Surrogate-model predictions for real and hypothetical materials (not first-principles results):

When Gd$_{2}$Y$_{3}$Sc$_{27}$O$_{48}$ (gadolinium yttrium scandium oxide) (space group #148) is calculated with ML-r2SCAN, the modulus of rigidity is 80 GPa.